Predictions of a model fitted to DFT for materials that may not exist (not simulated directly):

triclinic Ge3Si13 in P1, #1, substitutional cobalt impurity at the germanium site (Co_{Ge}), at the chemical potential limit most favorable to the defect by ML-r2SCAN with HSE06 band edges (remark: further charges may be stable) -> formation energy with Fermi level in mid gap 2.9 eV
rhombohedral SnIn4S8 in R3m, #160, interstitial tin (Sn_{i}), at the chemical potential limit most favorable to the defect by ML-r2SCAN with HSE06 band edges (remark: further charges may be stable) -> formation energy with Fermi level in mid gap -1.1 eV
monoclinic Sn3SrS4 in Pm, #6, substitutional fluorine impurity at the sulfur site (F_{S}), at the chemical potential limit most favorable to the defect by ML-r2SCAN+rVV10 with HSE06 band edges (remark: further charges may be stable) -> formation energy with Fermi level in mid gap 1.1 eV
Zn3SeS2 in Cc, N on Se's site, in the growth that favours it most by ML-r2SCAN with HSE06 band edges (remark: further charges may be stable) -> formation energy with Fermi level in mid gap 1.6 eV
trigonal Cd2SeS in P3m1, #156, substitutional indium impurity at the cadmium site (In_{Cd}), at the chemical potential limit most favorable to the defect by ML-r2SCAN+rVV10 with HSE06 band edges (remark: further charges may be stable) -> formation energy with Fermi level in mid gap -0.5 eV
rhombohedral GeAs2Se4 in R-3m, #166, substitutional zinc impurity at the arsenic site (Zn_{As}) by an ML model of the study of a defect (r2SCAN+rVV10, against HSE06's band edges) (remark: further charges may be stable) -> defect's formation energy in mid-gap, under the growth that favours it -0.1 eV
cubic Cd4TeO3 in P-43m, #215, oxygen antisite on the cadmium site (O_{Cd}), at the chemical potential limit most favorable to the defect by ML-r2SCAN+rVV10 with HSE06 band edges (remark: further charges may be stable) -> formation energy with Fermi level in mid gap 2.7 eV
orthorhombic Zn2CdTe2S in Cmc2_1, #36, substitutional phosphorus impurity at the tellurium site (P_{Te}), at the chemical potential limit most favorable to the defect by ML-r2SCAN+rVV10 with HSE06 band edges (remark: further charges may be stable) -> formation energy with Fermi level in mid gap 0.3 eV
orthorhombic Ti3Ba4O10 in Fmm2, #42, interstitial phosphorus (P_{i}) by an ML model of the study of a defect (r2SCAN, against HSE06's band edges, with one trapped carrier's self-interaction removed) (remark: further charges may be stable) -> defect's formation energy in mid-gap, under the growth that favours it 0.5 eV
cubic UPaCs2Se6 in Fm-3m, #225, interstitial chlorine (Cl_{i}) by an ML model of the study of a defect (r2SCAN, against HSE06's band edges) (remark: further charges may be stable) -> defect's formation energy in mid-gap, under the growth that favours it 1.6 eV
orthorhombic Sc2TeS2 in Immm, #71, missing sulfur atom (v_{S}), at the chemical potential limit most favorable to the defect by ML-r2SCAN with HSE06 band edges (remark: further charges may be stable) -> formation energy with Fermi level in mid gap 1.2 eV
tetragonal CaSr2BN3 in P4/mmm, #123, substitutional lanthanum impurity at the strontium site (La_{Sr}), at the chemical potential limit most favorable to the defect by ML-r2SCAN with HSE06 band edges (remark: further charges may be stable) -> formation energy with Fermi level in mid gap -0.3 eV